Predictions of a model fitted to DFT for real and hypothetical materials (not first-principles results)

ML-r²SCAN run on Mn3Pd2 [No. 10], palladium–manganese anti-site defect pair, charge: 0 finished: formation energy of a pair of neighbouring anti-site defects = 0.3 eV
ML-r2SCAN+rVV10 run on InLaSb2 [R3m], La and In on each other's sites, charge: 0 finished: formation energy of a pair of neighbouring anti-site defects = 2.2 eV